Surrogate-model predictions

ML-predicted r2SCAN+rVV10 predicts that TiH2(101) (I4/mmm) on AlTi4N3(0001) (P63/mmc) has a work of separation (WoS) of 3.47 J/m^2. ML-predicted r2SCAN+rVV10 predicts that BaPd(010) (Cmcm) on TaB2(10-12) (P6/mmm) has a work of separation (WoS) of 2.28 J/m^2. ML-predicted r2SCAN+rVV10 gives HfS2(0001) (P-3m1) on SiC(100) (F-43m) a work of separation (WoS) of 1.39 J/m^2. ML-predicted r2SCAN+rVV10 gives WP2(111) (Cmc21) on TbZn(110) (Pm-3m) a work of separation (WoS) of 3.13 J/m^2. ML-predicted r2SCAN+rVV10 predicts that RbBr(100) (Fm-3m) on ZnO2H2(101) (P212121) has a work of separation (WoS) of 0.34 J/m^2. ML-predicted r2SCAN+rVV10 predicts that Pm-3m LaCd(111) on P63/mmc Lu(0001) has a work of separation (WoS) of 2.18 J/m^2. ML-predicted r2SCAN+rVV10 predicts that Sb(0001) (R-3m) on TmTl(111) (Pm-3m) has a work of separation (WoS) of 1.64 J/m^2. ML-predicted r2SCAN+rVV10 predicts that Pt2B(0001) (P63/mmc) on V2AlC(0001) (P63/mmc) has a work of separation (WoS) of 5.59 J/m^2. ML-predicted r2SCAN+rVV10 predicts that Pa(110) (I4/mmm) on Zr3Te(101) (I-4) has a work of separation (WoS) of 2.91 J/m^2. ML-predicted r2SCAN+rVV10 predicts that CuAl2(101) (I4/mcm) on LaMg(100) (Pm-3m) has a work of separation (WoS) of 2.39 J/m^2. ML-predicted r2SCAN+rVV10 predicts that Ir(111) deposited on PtSi(011) (remark: this method has passed no lab check, and failed one on pairs that react) has an interfacial cleavage energy of 3.58 J/m^2. ML-predicted r2SCAN+rVV10 gives RhTe(10-10) (P63/mmc) on LaSe(100) (Fm-3m) a work of separation (WoS) of 1.31 J/m^2. ML-predicted r2SCAN+rVV10 predicts that P63/mmc Er(10-10) on P42/mnm IrO2(101) has a work of separation (WoS) of 5.9 J/m^2. ML-predicted r2SCAN+rVV10 predicts that SrSn(010) (Cmcm) on WB2(0001) (P63/mmc) has a work of separation (WoS) of 1.92 J/m^2. ML-predicted r2SCAN+rVV10 predicts that YSe(100) (Fm-3m) on Lu2Si2O7(110) (C2/m) (remark: this method failed a lab check: work of separation) has a work of separation (WoS) of 0.81 J/m^2. ML-predicted r2SCAN+rVV10 predicts that Ir3Ge7(100) (Im-3m) on NbO(100) (Pm-3m) has a work of separation (WoS) of 3.51 J/m^2. ML-predicted r2SCAN+rVV10 gives Pt(001) deposited on VB(101) (remark: this method has passed no lab check, and failed one on pairs that react) an interfacial cleavage energy of 4.87 J/m^2. ML-predicted r2SCAN+rVV10 gives Pm-3m LaZn(111) on P63/mmc Ti(10-10) a work of separation (WoS) of 2.91 J/m^2. ML-predicted r2SCAN+rVV10 predicts that Ru(10-11) (P63/mmc) on PdCoO2(01-12) (R-3m) has a work of separation (WoS) of 3.25 J/m^2. ML-predicted r2SCAN+rVV10 gives F-43m BeTe(110) on Pna21 CdP2(100) a work of separation (WoS) of 0.69 J/m^2. ML-predicted r2SCAN+rVV10 predicts that ZrB2(10-11) (P6/mmm) on Pt(111) (Fm-3m) has a work of separation (WoS) of 4.57 J/m^2. ML-predicted r2SCAN+rVV10 gives Fm-3m Ca(100) on Fm-3m YSe(100) a work of separation (WoS) of 1.03 J/m^2. ML-predicted r2SCAN+rVV10 predicts that Im-3m Na(110) on P4/nmm LaCuOSe(102) (remark: this method failed a lab check: work of separation) has a work of separation (WoS) of 0.61 J/m^2. ML-predicted r2SCAN+rVV10 predicts that BeTe(111)B (F-43m) on CaMg2Bi2(0001) (P-3m1) has a work of separation (WoS) of 0.86 J/m^2. ML-predicted r2SCAN+rVV10 gives PtCoO2(0001) (R-3m) on Ta5Si3(110) (I4/mcm) a work of separation (WoS) of 7.05 J/m^2. ML-predicted r2SCAN+rVV10 predicts that P4/mbm YB4(100) on P-3m1 La2O2S(0001) (remark: this method failed a lab check: work of separation) has a work of separation (WoS) of 1.45 J/m^2. ML-predicted r2SCAN+rVV10 predicts that Pnma LaYO3(100) on Pnma SrHfO3(010) has a work of separation (WoS) of 1.56 J/m^2. ML-predicted r2SCAN+rVV10 predicts that W(110) (Im-3m) on PtAl(110) (P213) has a work of separation (WoS) of 4.01 J/m^2. ML-predicted r2SCAN+rVV10 predicts that Zn(0001) (P63/mmc) on Nb3Si(100) (P42/n) has a work of separation (WoS) of 3.05 J/m^2. ML-predicted r2SCAN+rVV10 gives Al(001) on Nb-ended NbB2(0001) (aluminium diboride structure) (remark: this method has passed no lab check, and failed one on pairs that react) an interfacial cleavage energy of 4.4 J/m^2. ML-predicted r2SCAN+rVV10 predicts that Co2B(110) (I4/mcm) on GeAsSe(001) (Pnna) (remark: this method failed a lab check: work of separation) has a work of separation (WoS) of 1.85 J/m^2. ML-predicted r2SCAN+rVV10 gives YIr2(111) (Fd-3m) on Ga4GeO8(20-1) (C2/m) (remark: this method failed a lab check: work of separation) a work of separation (WoS) of 1.49 J/m^2.